Machine-learning estimates, not calculations

Compound & Symmetry & Case & Method & Remark & Result \\
\hline
wurtzite GaN & - & Hf on Ga's site next to O on N's site & ML-predicted HSE06 & - & energy gain upon Hf_Ga(+1) + O_N(+1) → Hf_Ga–O_N(+2) -0.52 eV \\
cubic BN & - & single Ge atom replacing B as a nearest neighbour of a single Al atom replacing B & ML-HSE06 & - & energy lowering upon pairing, Al_B(0) + Ge_B(-1) → Al_B–Ge_B(-1) 0.45 eV \\
α-quartz SiO2 & - & nearest-neighbor pair of a H interstitial and a Re_Si substitution & ML-HSE06 & shallow levels aren't counted & ε(+1/0) referenced to the valence band edge 3.9 eV \\
In2O3 & - & Ni_In bound to a nearest-neighbour In vacancy in charge state -3, bixbyite & ML-estimated HSE06 & - & migration barrier 1.86 eV \\
ZnTe & F-43m & Ag migration by the vacancy mechanism, zinc-blende, on Zn's site, paired with a vacancy of Zn, charge -1 & estimated r2SCAN & - & long-range migration barrier 1.39 eV \\
wurtzite AlN & P63mc & 1NN complex of a single N interstitial with the As_Al substitutional defect & ML-predicted HSE06 & - & pair binding energy (As_Al(-2) + N_i(-1) → As_Al–N_i(-3)) 1.39 eV \\
cubic Y2O3 & - & Si on the Y sublattice in the first coordination shell of one Mn atom in place of a host Y atom & surrogate HSE06 & - & binding energy for Mn_Y(+1) + Si_Y(+2) → Mn_Y–Si_Y(+3) 0.3 eV \\
bixbyite Sc2O3 & - & interstitial F beside interstitial Cr & ML-predicted HSE06 & - & E_B (neutral) 3.53 eV \\